Machine-learning estimates for materials that may not exist (not first-principles results)

Q: What does ML-r²SCAN give for Ti6Co2Sn4W5 in P4/mmm, #123?
A: The shear modulus is 73 GPa.

Q: What does ML-r²SCAN with HSE06's shift give for amorphous B86Co14 oxide (remark: a learned potential made the glass; this method failed a lab check)?
A: The estimated Tauc gap is 5.38 eV.

Q: What does ML-r²SCAN+rVV10 give for Mg2CdZn2Se5 in C2, #5?
A: The shear modulus is 20.4 GPa.

Q: What does ML-r²SCAN give for ScGeNbO6 in C2/c, #15?
A: The electronic permittivity by r2SCAN is 4.84.

Q: What does ML-r²SCAN+rVV10 with HSE06 band edges give for tetragonal MnPt (101) on orthorhombic PtO2 (110) (remark: this method failed a lab check)?
A: The electron barrier is 0.97 eV.

Q: What does ML-r²SCAN+rVV10 give for cubic HfMo2 (111) covered by orthorhombic KAuO2 (011) (remark: this method failed a lab check)?
A: The work of separation is 4.68 J/m².

Task: estimate the ML-r²SCAN+U result for TiAl2O5 in Pnnm.
Answer: estimated band gap 3.54 eV

Q: What does ML-r²SCAN+rVV10 with HSE06 band edges give for a monoclinic Bi2O3 (010)/tetragonal LaOBr (001) heterostructure?
A: The valence offset (film less substrate) is 1.88 eV.

Task: estimate the ML-r²SCAN result for a (301) slab of Pd2Ge3 in Pnma, #62.
Answer: work function 4.59 eV

Task: estimate the ML-HSE06 with spin–orbit coupling result for the Al0.6875Ga0.3125As0.6875P0.3125/AlAs1−xPx (x = 0.0625) heterojunction, (001) orientation, at the in-plane lattice constant of AlAs (remark: this method failed a lab check).
Answer: electron barrier from the first layer into the second -0.03 eV

Q: What does an ML model of the study of adsorption in HSE06 (starting from r²SCAN's structures) give for a (001) slab of ScZr4N6 in Cmcm, #63?
A: The adsorption energy of CO by HSE06 is -1.17 eV.

Q: What does ML-r²SCAN+rVV10 give for CaGa2I6Cl2 in Pbcn, #60?
A: The shear modulus is 5.3 GPa.

Q: What does ML-HSE06 give for amorphous Ge17As5Se78 (remark: a learned potential made the glass)?
A: The estimated gap without tail states is 2.36 eV.

Task: estimate the ML-r²SCAN result for amorphous Ge20Sb13S40Te27 (remark: a learned potential made the glass).
Answer: static dielectric constant 15.5

Q: What does ML-r²SCAN give for CrRhAsS2 in Cmc21, #36?
A: The bulk modulus is 113 GPa.

Task: estimate the ML-r²SCAN result for a (100) slab of PdTe2O8 in P-1, #2.
Answer: surface energy 0.86 J/m2